Compound & Space group & System & Method & Result \\
\hline
Sr$_{8}$Fe$_{2}$Ru$_{2}$O$_{13}$ (strontium iron ruthenium oxide) & C2/m, #12 & for T = 300 K & ML-r2SCAN+U & monoisotopic lattice thermal conductivity 4 W m-1 K-1 \\
BaBSe3 & P1 & - & ML-r2SCAN meta-GGA & κ$_{L}$ (avg., isotopically pure, 300 K, r2SCAN-BTE) 0.5 W m-1 K-1 \\
KAlP$_{2}$S$_{7}$ & C2, #5 & - & ML-r2SCAN meta-GGA & κ$_{L}$ (avg., isotopically pure, 300 K, r2SCAN-BTE) 0.7 W m-1 K-1 \\
Sr2GaGeN & P21/m & at 300 K & ML-r2SCAN meta-GGA & monoisotopic lattice thermal conductivity 4 W m-1 K-1 \\
KCuZrF$_{7}$ (potassium copper zirconium fluoride) & P$\bar{1}$, #2 & for T = 300 K & ML-r2SCAN meta-GGA & monoisotopic lattice thermal conductivity 1.0 W m-1 K-1 \\
Al$_{2}$SnO$_{5}$ (aluminum tin oxide) & Cmcm, #63 & for T = 300 K & ML-r2SCAN meta-GGA & monoisotopic lattice thermal conductivity 6 W m-1 K-1 \\
Ag$_{2}$CdGeTe$_{4}$ & I$\bar{4}$2m, #121 & for T = 300 K & ML-r2SCAN+rVV10 & monoisotopic lattice thermal conductivity 0.9 W m-1 K-1 \\
PbNiF$_{6}$ (lead nickel fluoride) & R$\bar{3}$, #148 & for T = 300 K & ML-r2SCAN+U & monoisotopic lattice thermal conductivity 6 W m-1 K-1 \\